ML estimates for materials that may not exist (not calculations).

| Compound | Space group | Case | Method | Remark | Result |
|---|---|---|---|---|---|
| Hf2N2S | P-3m1 | Nb on Hf's site | ML-r²SCAN with HSE06 band edges | further charges may be stable | transition level above valence band (0/-1) 1.9 eV |
| amorphous Si–Mg–B–O (24.7 at.% Si, 8.8 at.% Mg, 3.3 at.% B and 63.2 at.% O) | - | - | ML-r²SCAN+rVV10 | a learned potential made the glass | formation energy -2.9 eV/atom |
| amorphous Y23S44Sn33 | - | - | ML-r2SCAN | a learned potential made the glass | static dielectric constant 26 |
| Mg | #194 | dilute-limit Al incorporation | ML-r2SCAN | - | heat of solution from its element 0.0 eV |
| (010) GaMgAgSe$_{3}$ surface | #8 | from the bulk band edges | ML-r²SCAN+rVV10 | - | ionization energy 5.4 eV |
| Ra$_{8}$Sb$_{4}$O$_{17}$ | #8 | - | ML-r²SCAN+rVV10 | - | bulk modulus 82 GPa |
| TbCsSe$_{2}$ | #166 | - | ML-r2SCAN | - | shear modulus 24 GPa |
| Nb$_{2}$O$_{5}$ (100) covered by Ni (111) | - | - | ML-r²SCAN+rVV10 with HSE06 band edges | - | electron barrier 0.5 eV |
| Ge2H10FeCl4N2 | P21/c | - | ML-r²SCAN+rVV10 | - | electron effective mass 8 electron masses |
| amorphous Si–Hf–O (18 at.% Si, 15.3 at.% Hf and 66.7 at.% O) | - | - | ML-r²SCAN+rVV10 | a learned potential made the glass | density 5.2 g/cm³ |
| amorphous W59Hf41 oxynitride with 20% N | - | - | ML-r2SCAN | a learned potential made the glass | static dielectric constant 16 |
| amorphous CoAlNi (atomic ratio Co:Al:Ni = 75:14:11) | - | - | ML-r2SCAN | a learned potential made the glass | density 8.0 g/cm³ |
| single-layer MoSSe (S side down) contacted by Pb (100) | - | - | ML-r²SCAN+rVV10 with HSE06 band edges | this method failed a lab check | electron barrier 0.3 eV |
| HfNaKF$_{6}$ | #163 | - | ML-r2SCAN | without LO-TO splitting | highest zone-center phonon 567 cm⁻¹ |
| ZrF$_{4}$ | #14 | Nb$_{\mathrm{Zr}}$ | ML-r²SCAN with HSE06 band edges | further charges may be stable | transition level above valence band (+1/0) 5.1 eV |
| P | #64 | dilute-limit Al incorporation | ML-r²SCAN+rVV10 | - | heat of solution from its element 0.4 eV |